Estimates, from a fitted model

ML-estimated band gap E_g [eV]
yttrium(III) selenide: 2.22
TlAlTe2 (I4/mcm): 1.25
Cu2GeSe1.35S1.65: 1.35
Ag3Bi6S10Cl: 0.91
CsBiF5.1Cl0.9: 3.96
N0.02C0.98 (Fd-3m): 4.29
Cs2Pd0.91Bi0.2I5.8 (Fm-3m): 1.07
Li0.13Ag0.87AlSe2: 2.65
Y3GaTeO9: 4.53
AlCaNbO5: 4.07
Ni0.1Mg0.9O (P63mc): 5.05
Ga0.1In0.9P: 1.48
Eu2GdInSe5: 1.72
RbTb0.4Tm1.6Cl5: 1.49
La6Sb6S17: 1.69
Co1.4Ga1.6O4: 2.86
Sc0.59B0.41N (P63mc): 2.91
CsPb0.1Sn0.9I3: 1.27
BaLa2ZnSe0.06S4.94: 2.80
Sb2Se0.49S2.51 (Pnma): 1.50
Cs1.98Rb0.02CrO4 (Pnma): 3.05
AlV(TeS4)2: 1.31
Pd(ClO3)2: 2.38
Sr2GeS0.04Se1.96O2: 2.86
Ta4Cs2O11: 3.93
CdInPO: 1.27
KPrS4: 2.34
Si0.85Sn0.15: 0.79
Ce3AsSe5Br2: 1.74
CdMg4Se4S: 3.32
CuSbPbS0.5Se2.5: 0.90
H8SN2Cl6: 3.74